Approximate values from a learned model for known or invented materials (not first-principles results).

* TaB2 (P-3m1), (0001) surface: ML-DFT-PBEsol work function 6.20 eV
* (1 0 1) Ba2IrN2 surface (I4/mmm): ML-DFT-r2SCAN work function 1.64 eV
* GaV4 (P42/m), (122) surface: ML-DFT-r2SCAN work function 4.13 eV
* Ca4Pd7Ge6 (Im-3m), (211) surface: ML-DFT-r2SCAN work function 3.55 eV
* (1 0 0) Al3Ir13Pt4 surface (P21): ML-DFT-r2SCAN work function 5.14 eV
* (1 1 0) AlHf4Zr3 surface (Pm-3m): ML-DFT-r2SCAN work function 3.78 eV
* (2 1 0) Ir2YbZn surface (Fm-3m): ML-DFT-r2SCAN work function 3.74 eV
* (0 0 1) GePaSb surface (P4/nmm): ML-DFT-r2SCAN work function 4.61 eV